Estimated by a model fitted to DFT

wurtzite GaN, zinc–yttrium defect pair (Zn(Ga)–Y(Ga)) | ML-estimated DFT-HSE06 | E_bind (EF at midgap, isolated defects minus complex): 0.05 eV
monoclinic ZrO2, calcium–barium defect pair (Ca(Zr)–Ba(Zr)) | ML-DFT-HSE06 | E_bind (Ba(Zr)⁰ + Ca(Zr)⁰ → (Ba(Zr)-Ca(Zr))⁰, isolated defects minus complex): 1.46 eV
beta-Ga2O3 [C2/m, #12], strontium–carbon defect pair (Sr(Ga)–C(O)) | ML-DFT-HSE06 | E_bind (C(O)²⁺ + Sr(Ga)⁻ → (C(O)-Sr(Ga))⁺, isolated defects minus complex): 1.28 eV
cubic In2O3, tantalum–magnesium defect pair (Ta(In)–Mg(In)) | estimated DFT-HSE06 | E_bind (neutral defects, isolated defects minus complex): 2.74 eV
baddeleyite-type HfO2, scandium–arsenic defect pair (Sc(Hf)–As(O)) | ML-estimated DFT-HSE06 | E_bind (As(O)⁻ + Sc(Hf)⁻ → (As(O)-Sc(Hf))²⁻, isolated defects minus complex): -0.12 eV
diamond cubic Si [Fd-3m], Se on Si's site next to W on Si's site | estimated DFT-HSE06 | E_bind (Se(Si)⁰ + W(Si)⁺ → (Se(Si)-W(Si))⁺, isolated defects minus complex): 1.44 eV
wurtzite AlN, chlorine–beryllium defect pair (Cl(i)–Be(Al)) | estimated DFT-HSE06 | E_bind (Be(Al)⁰ + Cl(i)⁺ → (Be(Al)-Cl(i))⁺, isolated defects minus complex): 1.27 eV
diamond-cubic Ge, iron–phosphorus defect pair (Fe(i)–P(Ge)) | ML-DFT-HSE06 | E_bind (P(Ge)⁺ + Fe(i)⁺ → (P(Ge)-Fe(i))²⁺, isolated defects minus complex): -0.27 eV
4H-SiC, copper–chromium defect pair (Cu(i)–Cr(i)) | surrogate DFT-HSE06 | E_bind (Cr(i)⁺ + Cu(i)⁺ → (Cr(i)-Cu(i))²⁺, isolated defects minus complex): 0.06 eV